Estimated by a model fitted to DFT

{"compound": "zinc-blende ZnSe", "system": "Fe_Zn-Ta_Zn pair", "method": "ML-estimated HSE06", "remark": "shallow levels aren't counted", "E_C − ε(+1/0) [eV]": 0.22}
{"compound": "α-Al2O3", "system": "Hf_Al substitution next to scandium substituting for aluminum", "method": "estimated HSE06", "remark": "shallow levels aren't counted", "transition level below conduction band (0/-1) [eV]": 1.35}
{"compound": "2H-WS2", "space_group": "P63/mmc", "system": "Al on W's site next to Sb on W's site", "method": "ML-HSE06", "remark": "shallow levels aren't counted", "-2/-3 level below the conduction band minimum [eV]": 0.53}
{"compound": "quartz-type GeO2", "system": "nearest-neighbour configuration of H at an interstitial site and the Co_i defect", "method": "surrogate HSE06", "remark": "shallow levels aren't counted", "E_C − ε(+3/+2) [eV]": 3.94}
{"compound": "bulk 2H-MoS2", "system": "Y occupying one Mo site next to an extra O atom between lattice sites", "method": "ML-estimated HSE06", "remark": "shallow levels aren't counted", "ε(0/-1) measured down from the conduction band edge [eV]": 1.33}
{"compound": "In0.5Ga0.5As, with In and Ga in alternate (001) planes (the real alloy is mostly random)", "system": "first-neighbour pair formed by Be substituting for Ga and a single W atom replacing Ga", "method": "ML-HSE06", "remark": "shallow levels aren't counted", "ε(+1/0) measured down from the conduction band edge [eV]": 0.16}
{"compound": "4H-SiC", "system": "P-on-C substitution next to a vacancy left by a missing Si atom", "method": "ML-predicted HSE06", "remark": "shallow levels aren't counted", "-2/-3 level below the conduction band minimum [eV]": 0.36}
{"compound": "alpha-quartz SiO2", "space_group": "P3221", "system": "single Hf atom replacing Si and Sr on the Si sublattice on neighbouring sites", "method": "ML-HSE06", "remark": "shallow levels aren't counted", "ε(0/-1) measured down from the conduction band edge [eV]": 4.83}